Learned estimates of DFT results for known or invented materials.

Y2S3 (Fddd), Y vacancy, in the growth that favours it most; ML-r²SCAN+rVV10 with HSE06 band edges (remark: further charges may be stable); defect formation energy E^f for a mid-gap Fermi level: 2.88 eV